Estimates for ideal, clean interfaces

R-3m Sb2Te3(0001) on Fm-3m K2Te(111) by estimated r²SCAN+rVV10 => work of separation 0.21 J/m²
Sm₂O₂S(0001) with a HfRu(110) overlayer by estimated r²SCAN+rVV10 (remark: this method failed a lab check: work of separation) => work of separation 2.18 J/m²
R-3m Ti5Al2C3(0001) on Pnma PtSi(011) by estimated r²SCAN+rVV10 => work of separation 4.05 J/m²
YOF(0001) with a Pt(100) overlayer by estimated r²SCAN+rVV10 (remark: this method failed a lab check: work of separation) => work of separation 0.46 J/m²
I-42d SiO2(001) on Immm K2PtS2(001) by estimated r²SCAN+rVV10 => work of separation 0.78 J/m²
Nb₃S₄(101̄0) with a WP₂(010) overlayer by estimated r²SCAN+rVV10 => work of separation 1.57 J/m²
LuRh₂(111) with a Rh(110) overlayer by estimated r²SCAN+rVV10 => work of separation 4.33 J/m²
I4/mmm Pt2Si(101) on I4/m Ti5Se4(100) by estimated r²SCAN+rVV10 => work of separation 1.23 J/m²
Ca₂Si(011) with a Sr₃SnO(100) overlayer by estimated r²SCAN+rVV10 (remark: this method failed a lab check: work of separation) => work of separation 1.05 J/m²
CuAl₂(211) with an Y₂C(101̄4) overlayer by estimated r²SCAN+rVV10 => work of separation 2.51 J/m²
SiS₂(010) with a Sr₃Sn₂O₇(100) overlayer by estimated r²SCAN+rVV10 => work of separation 0.31 J/m²
P63/mmc MoTe2(0001) on Pnma CaH2(001) by estimated r²SCAN+rVV10 => work of separation 0.38 J/m²